Estimates, from a fitted model

compound | ML-estimated elastic stiffness c_44 [GPa]
V2Pt 100
CrCoPt 130
Lu1.9Yb0.1O3 80
Fe0.04W0.96 150
CrFeIr 170
Co85Si15 80
Be2Ti0.88Si0.12O4 100
Mo3Sb3.4Te3.6 63
CrCoCu 110
Be4Ni3Sn2TeO14 90
TiZn 90
TbS12 6.6
Mo0.9Mn0.1NbV 48
KTaAl2F12 23
Ca0.99Nd0.01 15
Hf3Ho 45
AgCoBr 11
CaSi12 52
S0.4O0.6 4.2
Ba3Al2Ge3 23